ML estimates for known or invented materials (not simulated directly)

1. HfTi$_{3}$P$_{4}$ (hafnium titanium phosphide) (Pm$\bar{3}$m): ML-PBEsol with spin–orbit coupling intrinsic resistivity at 300 K 20.9 μΩ-cm
2. intermetallic Fe$_{5}$Zn$_{4}$ (I4/mmm): ML-PBEsol intrinsic resistivity at 300 K 12.2 μΩ-cm